| formula | theory | remark | work of separation [J/m²] |
|---|---|---|---|
| Pb (111)/orthorhombic perovskite-structured CaZrO$_3$ (001) stack | ML-r2SCAN+rVV10 | this method failed a lab check | 0.5 |
| Zr (0001)/TiO$_2$ (001) (brookite type) stack | ML-r2SCAN+rVV10 | this method failed a lab check | 3.1 |
| In (101)/SrO-terminated cubic perovskite-structured SrTiO$_3$ (001) stack | ML-r2SCAN+rVV10 | this method failed a lab check | 0.6 |
| Pd (111)/MoSi-terminated A15-structured Mo$_3$Si (001) stack | ML-r2SCAN+rVV10 | this method failed a lab check | 4.4 |
| Y (0001)/C-terminated tungsten carbide-structured WC (0001) stack | ML-r2SCAN+rVV10 | this method failed a lab check | 5.7 |
| Pb (111)/Ti-terminated aluminium diboride-structured TiB$_2$ (0001) stack | ML-r2SCAN+rVV10 | this method failed a lab check | 2.9 |
| Os (0001)/X2 oxyorthosilicate-structured Y$_2$SiO$_5$ ($\bar{1}$11) stack | ML-r2SCAN+rVV10 | this method failed a lab check | 1.3 |
| Fe(110) on V-ended V3Si(001) (A15 structure) | ML-r2SCAN+rVV10 | this method failed a lab check | 4.4 |
| Nb (110)/tugarinovite-structured MoO$_2$ (010) stack | ML-r2SCAN+rVV10 | this method failed a lab check | 3.5 |
| Cu3Au(111) on MoSi-ended Mo5Si3(110) (W5Si3 structure) | ML-r2SCAN+rVV10 | this method failed a lab check | 3.4 |
| Pt$_3$Sn (111)/δ-MoN-structured MoN (0001) stack | ML-r2SCAN+rVV10 | this method failed a lab check | 2.5 |
| Re (0001)/anti-anatase-structured Mo$_2$N (001) stack | ML-r2SCAN+rVV10 | this method failed a lab check | 4.2 |